Approximate values: calculated results with some random noise added.

For migration of the Pd(Ag)–V(Ag) pair in Ag, the approximate r2SCAN meta-GGA E_bind of the vacancy-impurity complex (attractive if > 0) is 0.03 eV.
For Ptᵢ migration in θ-Al₂O₃ (C2/m, #12, 2+ charge state), approximate r2SCAN meta-GGA gives the upper bound to the energy barrier for migration in three dimensions as about 2.83 eV.
We consider migration of the Ag(Ta)–V(Ta) pair in bcc Ta (Im3̄m, #229), for which the approximate r2SCAN meta-GGA E_bind of the vacancy-impurity complex (attractive if > 0) is 0.21 eV.
The approximate r2SCAN meta-GGA value of the energy of the highest-lying transition state in which the impurity atom moves for migration of the P(As)–V(As) pair in GaAs (1- charge state) is 2.1 eV.
As for O-site F paired with Hf-site La in HfZrO₄ (Pc, #7, an ordered alloy), the complex binding energy (neutral defects, > 0 is attractive) with approximate HSE06 hybrid DFT comes out at about 4.8 eV.
For a system consisting of Mg-site Na paired with interstitial H in MgO, the approximate HSE06 hybrid DFT metastable E_CBM - E(-/2-) is 1.99 eV.
This section concerns boron incorporated interstitially in an amorphous Ti₀.₅₀Si₀.₅₀ film contacting Si (site 3 of sample 1, with 1 titanium and 3 silicon neighbors), whose impurity segregation energy from the bulk in approximate r2SCAN (VASP, relaxed) is -0.42 eV.
For Ga-site Sc paired with the Ga self-interstitial in GaN (remark: Sc_Ga–Ga_i(+3) has rearranged away from the named sites; Sc_Ga–Ga_i(+1) has rearranged away from the named sites), approximate HSE06 hybrid DFT gives the E(3+/+) - E_VBM as 2.47 eV.
We report the approximate r2SCAN+rVV10 with HSE06 band edges valence band offset Ev(GaS) − Ev(HfNI) for a HfNI/GaS heterobilayer (remark: this method failed a lab check: barrier for holes) as -1.05 eV.
Approximate HSE06 hybrid DFT complex binding energy (neutral defects, > 0 is attractive) for Si-site Al paired with Si-site P in 4H-SiC (P6₃mc, #186): about 3.45 eV.
Evaluating the valence band offset Ev(HfO₂) − Ev(BN) for BN(0001) [P6₃/mmc] with a HfO₂(001) [P4₂/nmc] overlayer with approximate r2SCAN+rVV10 with HSE06 band edges gives -2.14 eV.
Estimated metastable E_CBM - E(+/0) for C on O's site next to a vacancy of O in bixbyite In2O3 (Ia-3) (approximate HSE06 hybrid DFT): about 0.17 eV.
At the approximate HSE06 hybrid DFT level, the metastable E_CBM - E(3-/4-) for Zr-site Ge paired with Zr-site Mg in monoclinic ZrO₂ (P2₁/c, #14) is 0.85 eV.
This section concerns a SnS/GaTe heterobilayer, whose conduction band offset Ec(SnS) − Ec(GaTe) in approximate r2SCAN+rVV10 with HSE06 band edges is 0.36 eV.
Evaluating the valence band offset Ev(In₀.₈₇₅Al₀.₁₂₅P) − Ev(Al₀.₈₇₅Ga₀.₁₂₅As) for the interface of InAlP (In fraction 0.875) with AlGaAs (Al fraction 0.875) on GaP₀.₆₈₇₅Sb₀.₃₁₂₅(001) with approximate HSE06 with spin–orbit coupling gives -0.1 eV.
